Surrogate-model predictions

Crystal	Method	Remark	W_sep [J/m2]
Fm-3m Pt(110) on F-43m InP(110)	ML-estimated r²SCAN+rVV10	this method failed a lab check: work of separation	3.2